formula & symmetry & method & reflectivity at 450 nm [%] \\
\hline
cadmium tin arsenide & No. 122 & ML-r2SCAN+rVV10 & 37.1 \\